Output of a DFT surrogate for known or invented materials

ML-r2SCAN with HSE06's shift run on amorphous germanium-selenium-sulfur (27 at.% Ge, 44 at.% Se and 29 at.% S) (remark: a learned potential made the glass; this method failed a lab check) finished: estimated optical band gap (Tauc) = 1.92 eV
ML-HSE06 on a learned potential's paths run on BaY2CuAg2Te6 in I-4, Ag migration by the interstitial mechanism, charge: 1, path: the easiest finished: migration energy barrier = 0.23 eV
ML-DFT-HSE06 run on orthorhombic NaBaPO4 in Cmcm, No. 63, (0 1 0)-oriented surface, from the bulk band edges finished: ionization energy = 6.46 eV
ML-DFT-r2SCAN run on triclinic Ga4SiGeS2 in P-1, No. 2 (remark: without LO-TO splitting) finished: top zone-centre optical mode = 403 cm-1
ML-DFT-r2SCAN run on monoclinic MgNi2Pt4 in C2/m, No. 12 finished: formation energy per atom = -0.30 eV/atom
ML-r2SCAN+U and HSE06 run on CoSb2O6 in P-31m finished: static k value = 10.2
ML-DFT-r2SCAN run on double perovskite Nd2MgTiO6, (1 0 -2)-oriented surface, from the bulk band edges (remark: 4f levels left out) finished: ionization energy = 5.79 eV
ML-r2SCAN with HSE06 band edges run on rhombohedral LaTiClF6 in R-3, No. 148, F vacancy (remark: further charges may be stable) finished: E(0/-) - E_VBM = 4.72 eV
ML-DFT-r2SCAN run on Li5AgIn4Al2S12 in I-4, (110) surface finished: surface energy γ = 0.61 J/m²
ML-DFT-r2SCAN run on Ba3CaGa2O8 in P2/m finished: compression modulus = 81 GPa
ML-r2SCAN with HSE06 band edges run on orthorhombic Mg2CdSe2S in Cmc2_1, No. 36, P atom occupying a S lattice site (remark: further charges may be stable) finished: E(0/-) - E_VBM = 1.37 eV
ML-r2SCAN+U run on BaIn2O(BO3)2 in R32 finished: conduction-band effective mass = 0.54 m0